## non-crystalline lead hafnium oxide (Pb<sub>0.88</sub>Hf<sub>0.12</sub>O<sub>1.12</sub>)
ML-DFT-r2SCAN results
remark: a learned potential made the glass
static dielectric constant: 20.0

## Cu<sub>2</sub>Sb on top of Si (111), with P segregated at the interface
ML-r2SCAN with HSE06 band edges results
remark: this method failed a lab check
electron barrier: 0.37 eV

## monoclinic La<sub>5</sub>Zr<sub>4</sub>N<sub>10</sub>(102) surface in C2/m, monoclinic
ML-DFT-r2SCAN results
work function: 2.02 eV

## tetragonal V<sub>2</sub>Ir<sub>2</sub>GaSb in I-42d, tetragonal, evaluated at temperature T = 300 K
ML-DFT-r2SCAN results
isotopically pure lattice thermal conductivity: 15.2 W/(m K)